Surrogate-model predictions

With ML-r2SCAN+rVV10, we obtain for a cubic TaIr3(100)/CsCl-type PrHg(111) junction a separation work of 3.8 J/m².
With ML-r2SCAN+rVV10, we obtain for P3221 SiO2(10-10) on P21/m ZrSe3(001) a separation work of 0.5 J/m².
Calculations on a cuprite Cu2O(111)/rhombohedral RbDyO2(0001) junction with ML-r2SCAN+rVV10 yield a separation work of 0.5 J/m².
Calculations on P63/mmc PtSb(10-11) on Im-3m Li(110) with ML-r2SCAN+rVV10 yield a separation work of 2.4 J/m².
Calculations on a cubic GeTe(100)/cubic CaO(100) junction with ML-r2SCAN+rVV10 yield a separation work of 0.5 J/m².
Calculations on a tetragonal TiAl3(001)/chalcopyrite-type CuPN2(101) junction with ML-r2SCAN+rVV10 (remark: this method failed a lab check: work of separation) yield a separation work of 3.4 J/m².
Calculations on a rock-salt GdSb(100)/tetragonal RbN3(112) junction with ML-r2SCAN+rVV10 (remark: this method failed a lab check: work of separation) yield a separation work of 0.8 J/m².
Calculations on a tetragonal CuAl2(110)/orthorhombic TiGe2(111) junction with ML-r2SCAN+rVV10 yield a separation work of 2 J/m².